Estimates, from a fitted model

compound | ML-estimated highest zone-centre phonon frequency [cm⁻¹]
LaSeBr = 200
Ga0.06Al0.94ZnO2 = 760
WCrVO7 = 1000
NbLa2SbO8 = 810
GaP0.79Sb0.21 = 370
Er2Sn1.92Pt0.08O7 = 760
F2 (P63/mmc) = 1100
orthorhombic BaK2GeS4 (No. 31) = 410
Mg1.59Zn0.41NiTeO6 = 760
ZnN2 = 1700
La2MnNiO6Pb0.025Ca0.075 = 660
Te3.6W0.4O9 = 880
Pb2Co3Rb4Cl14 = 290
SrCoSO = 600
rhombohedral Mn3Ge2Se2 (No. 166) = 290
MnPS0.3Se2.7 = 530